Properties predicted by machine learning.

compound & method & remark & dielectric constant κ (static) \\
\hline
amorphous Nb₂O₅-ZnO-SnO₂ (molar ratio 38.9:38.9:22.2) & ML-r²SCAN & a learned potential made the glass & 19.5 \\
amorphous Pd36Si26H38 at 2.581 g/cm³ & ML-r²SCAN & a learned potential made the glass & 15.8 \\